Machine-learning estimates, not calculations

4H-silicon carbide, Cl dopant on a C site adjacent to a Sc dopant on a Si site | surrogate HSE06 (remark: shallow levels aren't counted) | E(2+/1+) - E_VBM: 2.3 eV